These calculated values have been blurred a little, so none is exact.

When a vacancy on the P sublattice next to a vacancy on the Ga sublattice (V$_\text{P}$–V$_\text{Ga}$) in 3C-GaP (remark: the host may rearrange around v_Ga–v_P(-4); v_Ga can rearrange into a lower defect; v_P can rearrange into a lower defect) is treated with approximate r2SCAN, the E$_{b}$ for (V$_\text{Ga}$–V$_\text{P}$)$^{-4}$ formed from V$_\text{Ga}^{-3}$ + V$_\text{P}^{-1}$ (energy cost of separating the pair) is about 0.89 eV.
The approximate r2SCAN value of the ΔE for solute transfer (bulk In$_{0.5}$Ga$_{0.5}$As → bulk In$_{0.5}$Al$_{0.5}$As) for substitutional Si on the Al, Ga or In site at the In$_{0.5}$Al$_{0.5}$As/In$_{0.5}$Ga$_{0.5}$As(001) heterointerface (1.44×10¹⁴ cm⁻²) is 0.2 eV.
The approximate r2SCAN+rVV10 with HSE06 band edges number for the barrier height for holes going from ScAlO$_{3}$ to GeTe of Pnma ScAlO3(001) on R3m GeTe(11-20) is -3.1 eV.
Here the ideal work of separation (unrelaxed) for monolayer h-BN on Ta(111) is given by approximate r2SCAN+rVV10 as 0.75 J/m^2.
Turning to a crystalline Ta$_{3}$HfN$_{4}$ gate electrode on a-ZrO$_{2}$, with 7 interfacial O atoms per nm² (remark: a learned potential made the glass), the approximate r2SCAN work of separation W$_{sep}$ without relaxation amounts to about 4.42 J/m^2.
The approximate HSE06 + spin-orbit coupling prediction for the barrier height for electrons going from In$_{0.8125}$Al$_{0.1875}$P to In$_{0.75}$Al$_{0.125}$Ga$_{0.125}$As$_{0.875}$P$_{0.125}$ of the interface of In$_{0.8125}$Al$_{0.1875}$P with In$_{0.75}$Al$_{0.125}$Ga$_{0.125}$As$_{0.875}$P$_{0.125}$, (001) orientation, at the in-plane lattice constant of InP is about -0.42 eV.
Here the E$_{b}$ for neutral pair from neutral constituents (energy cost of separating the pair) for F at an interstitial site next to a substitutional Bi impurity (F$_\text{i}$–Bi$_\text{Si}$) in diamond cubic Si (Fd-3m, no. 227) is given by approximate HSE06 as 1.63 eV.
Within the approximate r2SCAN+rVV10 with HSE06 band edges approximation, the barrier height for holes going from InAs to CsH for InAs(110) (F-43m) on top of CsH(100) (Fm-3m) takes the value about 0.11 eV.
Note that the approximate r2SCAN energy for Ga-site substitution in the seventh GaAs atomic plane with respect to the main interfacial site for B in place of Ga or In at the interface of In0.25Ga0.75As on GaAs(001) (1.56×10¹⁴ per cm²) is 0.03 eV.
Applied to the interface of Si$_{0.46875}$Ge$_{0.53125}$ with Si$_{0.59375}$Ge$_{0.3125}$Sn$_{0.09375}$, (110) orientation, at the in-plane lattice constant of Si$_{0.5625}$Ge$_{0.4375}$, approximate HSE06 + spin-orbit coupling gives the barrier height for electrons going from Si$_{0.46875}$Ge$_{0.53125}$ to Si$_{0.59375}$Ge$_{0.3125}$Sn$_{0.09375}$ as 0.0 eV.
The short answer is that the approximate r2SCAN+rVV10 with HSE06 band edges barrier height for holes going from BN to ScAlN$_{2}$ for BN(0001) (P6$_{3}$/mmc) on top of ScAlN$_{2}$(010) (Pmc2$_{1}$) [wurtzite (10-10)] is -1.7 eV.
The approximate r2SCAN data give the metastable transition level ε(0/+1) measured from the VBM for Zr-site La next to Zr-site La (La$_\text{Zr}$–La$_\text{Zr}$) in zircon-type ZrSiO$_{4}$ as 0.3 eV.
